Machine-learning estimates, not calculations

Task: estimate the ML-predicted r2SCAN+rVV10 result for P-6m2 WN(0001) on Pm-3n Nb3Te(100).
Answer: work of separation W_sep 4.5 J/m2

Q: What does ML-predicted r2SCAN+rVV10 give for MgO(100) with a NdOCl(001) overlayer?
A: The work of separation W_sep is 0.36 J/m2.

Q: What does ML-predicted r2SCAN+rVV10 give for a Ca(001) coating on MoN(10−10) (remark: this method has passed no lab check, and failed one on pairs that react)?
A: The work of separation W_sep is 2.24 J/m2.

Task: estimate the ML-predicted r2SCAN+rVV10 result for PtCoO2(01-12) with a Dy(10-11) overlayer.
Answer: work of separation W_sep 4.14 J/m2

Q: What does ML-predicted r2SCAN+rVV10 give for NiB(010) with a Cu3Al(100) overlayer?
A: The work of separation W_sep is 2.96 J/m2.

Q: What does ML-predicted r2SCAN+rVV10 give for TaS2(0001) with a Pt2Te3(0001) overlayer?
A: The work of separation W_sep is 0.4 J/m2.

Q: What does ML-predicted r2SCAN+rVV10 give for Pm-3n V3Sb(111) on Pnma SrZnO2(001) (remark: this method failed a lab check: work of separation)?
A: The work of separation W_sep is 2.55 J/m2.

Task: estimate the ML-predicted r2SCAN+rVV10 result for YbIn(110) with an YB12(110) overlayer.
Answer: work of separation W_sep 3.04 J/m2

Task: estimate the ML-predicted r2SCAN+rVV10 result for RbYS2(0001) with a NbSe2(0001) overlayer (remark: this method failed a lab check: work of separation).
Answer: work of separation W_sep 0.33 J/m2

Q: What does ML-predicted r2SCAN+rVV10 give for GeS(001) with a Bi2Te2S(0001) overlayer?
A: The work of separation W_sep is 0.22 J/m2.

Q: What does ML-predicted r2SCAN+rVV10 give for C2/m Ni3Sn4(100) on R-3m NaYS2(0001) (remark: this method failed a lab check: work of separation)?
A: The work of separation W_sep is 0.98 J/m2.

Q: What does ML-predicted r2SCAN+rVV10 give for SnO2(110) with a K2O(110) overlayer?
A: The work of separation W_sep is 1.7 J/m2.

Task: estimate the ML-predicted r2SCAN+rVV10 result for Ta(100) with a Co2FeAl(110) overlayer.
Answer: work of separation W_sep 4.23 J/m2

Q: What does ML-predicted r2SCAN+rVV10 give for Mn2Au(110) with a V3B4(112) overlayer?
A: The work of separation W_sep is 3.38 J/m2.

Task: estimate the ML-predicted r2SCAN+rVV10 result for Pna21 CdP2(100) on Immm Na2PtO2(001).
Answer: work of separation W_sep 0.43 J/m2

Q: What does ML-predicted r2SCAN+rVV10 give for SrF2(111) with a LuMg(111) overlayer (remark: this method failed a lab check: work of separation)?
A: The work of separation W_sep is 0.79 J/m2.

Q: What does ML-predicted r2SCAN+rVV10 give for Bi4Se3(0001) with a Ti6O(0001) overlayer?
A: The work of separation W_sep is 2.96 J/m2.

Task: estimate the ML-predicted r2SCAN+rVV10 result for a Pt(111) coating on YF3(001) (remark: this method failed a lab check: a work of adhesion's change between two substrates).
Answer: work of separation W_sep 0.64 J/m2

Q: What does ML-predicted r2SCAN+rVV10 give for TiAl(101) with a tetragonal YSi2(103) overlayer?
A: The work of separation W_sep is 2.44 J/m2.

Task: estimate the ML-predicted r2SCAN+rVV10 result for La10Si8O3(10-10) with an YGe(010) overlayer.
Answer: work of separation W_sep 1.82 J/m2

Task: estimate the ML-predicted r2SCAN+rVV10 result for P63/mmc PtSb(10-10) on F-43m GaAs(100) (remark: this method failed a lab check: work of separation).
Answer: work of separation W_sep 1.2 J/m2

Task: estimate the ML-predicted r2SCAN+rVV10 result for RbO(011) with a PdCu3(110) overlayer (remark: this method failed a lab check: work of separation).
Answer: work of separation W_sep 0.61 J/m2

Q: What does ML-predicted r2SCAN+rVV10 give for AuZn(110) with a BaMoO3(110) overlayer?
A: The work of separation W_sep is 1.3 J/m2.

Q: What does ML-predicted r2SCAN+rVV10 give for Pm-3m YbHg(100) on F-43m BeTe(100) (remark: this method failed a lab check: work of separation)?
A: The work of separation W_sep is 1.79 J/m2.